Machine-learning estimates, not calculations

m-hafnium oxide, Nb–Nb defect pair (NbHf–NbHf) | surrogate HSE06 (remark: shallow levels aren't counted) | (1−/2−) level relative to the valence band maximum 4.8 eV
sapphire (alumina), As–Ge defect pair (AsAl–GeAl) | surrogate HSE06 (remark: shallow levels aren't counted) | (3−/5−) level relative to the valence band maximum 8.06 eV